crystal, space group, case, theory, remark, result
MnCo3(212) surface, "P4/mmm, #123", -, ML-DFT-r2SCAN, -, surface energy 2.50 J/m2
Cs2Th3Tl4Cl18, "R-3m, #166", -, ML-r2SCAN+rVV10, -, hole mass 4.1 m_e
CuPd (110)/rock salt-structured MgO (001) interface, -, -, ML-r2SCAN+rVV10, this method failed a lab check, work of separation 1.00 J/m²
Sc2PdSi, "P-31m, #162", -, ML-DFT-r2SCAN, -, shear modulus 42.6 GPa
YAsS4, "I41/amd, #141", -, ML-DFT-r2SCAN, without LO-TO splitting, highest zone-center phonon 445 cm-1
CaBGa, "P-62m, #189", -, ML-DFT-r2SCAN, -, resistivity at 300 K 38.5 μΩ cm
K3Al2Sb3, "P21/m, #11", potassium monovacancy (V_K), ML-r2SCAN+rVV10 with HSE06 band edges, further charges may be stable, transition level above valence band (0/-1) 0.10 eV
Ga0.4375In0.5625P–Al0.5625In0.4375As heterointerface on a (001) GaAs substrate, -, -, ML-HSE06 with spin–orbit coupling, this method failed a lab check, electron barrier from the first layer into the second 0.09 eV
amorphous Hf41La37Ta18Si4 oxide, -, -, ML-r2SCAN with HSE06's shift, a learned potential made the glass; this method failed a lab check, predicted Tauc gap 5.22 eV
La2PoTe3, P-4m2, -, ML-r2SCAN+rVV10, -, plasma frequency 4.46 eV
Rh5Bi8, "P2/m, #10", -, ML-r2SCAN+rVV10, -, bulk modulus 77 GPa
Na2HfTe3, "C2/m, #12", "substitutional vanadium on the hafnium site, in the growth regime where the defect forms most readily", ML-r2SCAN with HSE06 band edges, further charges may be stable, formation energy with Fermi level in mid gap 0.30 eV
rhombohedral HgIn (01-12)/rhombohedral Y6WO12 (01-12) interface, -, -, ML-r2SCAN+rVV10 with HSE06 band edges, this method failed a lab check, electron barrier 0.72 eV
Dy8CP6, Fm-3m, -, "ML-r2SCAN, quasi-harmonic to first order", -, mean linear thermal expansion at 300 K by r2SCAN 8.4 10⁻⁶/K
Lu4Mg3H6S8O28, "P-1, #2", "hydrogen diffusion via vacancies, ion charge: 2, path: the easiest", ML-HSE06 on a learned potential's paths, -, migration barrier 1.13 eV
Cs2MnS2(010) surface, "Ibam, #72", from the bulk band edges, ML-DFT-HSE06, -, ionization potential 3.32 eV
amorphous Hf0.7Tb0.3O1.59N0.18/4H-SiC interface, -, -, ML-r2SCAN with hybrid band edges, a learned potential made the glass; this method failed a lab check; 4f levels left out, electron barrier 0.47 eV
C5H9Cl2O3V, "C2/c, #15", -, ML-r2SCAN+rVV10, -, electron effective mass 15.8 m_e
Ag2MgSiS4, Pc, -, ML-r2SCAN+rVV10, -, bulk modulus 63 GPa
"a-SiO2/(Pr,Pa)Ox/a-HfO2 (Pr:Pa = 75:25 in the interlayer)", -, -, ML-DFT-r2SCAN, a learned potential made the glass; this method failed a lab check; the HfO2 is largely crystalline, threshold shift -0.430 V
Ba3CaZn3, "Cmcm, #63", -, ML-DFT-r2SCAN, without LO-TO splitting, highest zone-center phonon 164 cm-1
Zn3Cd3Se4S2, "C2/m, #12", -, ML-DFT-HSE06, -, predicted band gap 1.97 eV
CsDyO3(211) surface, "Im-3, #204", -, ML-DFT-r2SCAN, -, surface energy 0.51 J/m2
K2Ca4Sn2O7, P-1, (011) surface, ML-r2SCAN+rVV10, -, ionization potential 3.72 eV